# Values estimated by a neural network for materials that may not exist

Calculations on tetragonal HfAlPd₉Au [P4/mmm, tetragonal] with ML-r2SCAN meta-GGA yield a ħω_p of 4.10 eV.
With ML-r2SCAN meta-GGA, we obtain for rhombohedral Zr₂BSe [R3̄m, rhombohedral] a ħω_p of 4.35 eV.
With ML-r2SCAN+rVV10, we obtain for tetragonal Ca₂Hf₂Sb₂P [I4/mmm, tetragonal] a ħω_p of 2.84 eV.
With ML-r2SCAN+rVV10, we obtain for La8CTe3S3 [R-3m] a ħω_p of 2.09 eV.
Calculations on monoclinic Y₅Ni₂ [C2/c, monoclinic] with ML-r2SCAN meta-GGA yield a ħω_p of 1.75 eV.
With ML-r2SCAN meta-GGA, we obtain for monoclinic Mg₆Al₂GaIrOs [C2/c, monoclinic] a ħω_p of 3.21 eV.
Calculations on triclinic Y₈Sn₃As₃Pd₂ [P1̄, triclinic] with ML-r2SCAN meta-GGA yield a ħω_p of 1.87 eV.
With ML-r2SCAN meta-GGA, we obtain for tetragonal Y₃Zr₂N₆ [I4/mmm, tetragonal] a ħω_p of 2.54 eV.
With ML-r2SCAN meta-GGA, we obtain for orthorhombic ZrMoZn₂ [Pnma, orthorhombic] a ħω_p of 2.72 eV.
With ML-r2SCAN meta-GGA, we obtain for monoclinic Ca₄RhSb [C2/c, monoclinic] a ħω_p of 1.93 eV.
With ML-r2SCAN meta-GGA, we obtain for hexagonal Mg₃AuZn₃Ni₂ [P6̄2m, hexagonal] a ħω_p of 5.36 eV.
Calculations on cubic Sc₁₂Cu₆In [Im3̄, cubic] with ML-r2SCAN meta-GGA yield a ħω_p of 1.56 eV.
With ML-r2SCAN meta-GGA, we obtain for tetragonal Nb₅GaP₂ [I4/mcm, tetragonal] a ħω_p of 3.68 eV.
With ML-r2SCAN meta-GGA, we obtain for monoclinic PrErScSb₂Au [C2/m, monoclinic] a ħω_p of 2.35 eV.
Calculations on monoclinic Zr₅Ca₇ [C2/m, monoclinic] with ML-r2SCAN meta-GGA yield a ħω_p of 1.62 eV.
Calculations on orthorhombic W₃Ni₂Pt₂ [Cmmm, orthorhombic] with ML-r2SCAN meta-GGA yield a ħω_p of 4.87 eV.